compound  symmetry  case  functional  remark  result
SrTe(100) (Fm-3m)/HfO2(111) (Fm-3m) interface  -  -  ML-r²SCAN+rVV10 with HSE06 band edges  -  valence offset (film less substrate) 3.08 eV
Al4TiO8  C2/m  -  ML-r²SCAN  -  electron effective mass 2.8 electron masses
amorphous Zn28.2Hf14.5O57.3  -  -  ML-r²SCAN with HSE06's shift  a learned potential made the glass; this method failed a lab check  estimated Tauc gap 3.59 eV
AgSnBiS3  Cc  -  ML-DD-r²SCANH with spin-orbit coupling  -  estimated band gap 1.33 eV
Mg2Pd3In  P-3m1  -  ML-r²SCAN  -  plasma frequency 7.06 eV
Fr2AgBiF6  P312  -  ML-r²SCAN  -  static dielectric constant 11.1
(100)-oriented NaBa4Pu3O12 surface  C2/m  from the bulk band edges  ML-r²SCAN+U  -  ionization energy 3.37 eV
(100)-oriented C10H16N6S surface  P-1  from the bulk band edges  ML-r²SCAN+rVV10  -  ionization energy 5.28 eV
Tl3Ir–HfSiO4 interface  -  -  ML-r²SCAN  a learned potential made the glass  unrelaxed work of separation 0.29 J/m²
Si0.7Ga0.3O1.35N0.34 on 4H-SiC  -  -  ML-r²SCAN with hybrid band edges  a learned potential made the glass; this method failed a lab check  electron barrier 1.31 eV
CaAl2O4  P21  O vacancy  ML-DD-RSH-CAM  further charges may be stable  transition level above valence band (+1/0) 5.02 eV
ZnGa2As2S  Imm2  sulfur vacancy defect (Vac(S))  ML-HSE  further charges may be stable  transition level above valence band (0/-1) 1.26 eV